| Formula | Space group | Functional | Intraband plasma frequency [eV] |
|---|---|---|---|
| IrScSr | P4/nmm, No. 129 | ML-r2SCAN | 2.5 |
| CaMn2CuSn2Ge3 | I-4m2 | ML-r2SCAN | 2.9 |
| CuScLa2 | P4mm, No. 99 | ML-r2SCAN | 3.3 |
| Sn2ZrSc | P4/mmm, No. 123 | ML-r2SCAN | 4.7 |